compound & method & remark & result \\
\hline
melt-quenched amorphous Si0.68B0.2Y0.12Ox & ML-r2SCAN with HSE06's shift & a learned potential made the glass; this method failed a lab check & predicted Tauc gap 6.85 eV \\
CrAsS4 (2L) & ML-r2SCAN+rVV10 & this method failed a lab check & work of separation 0.263 J/m² \\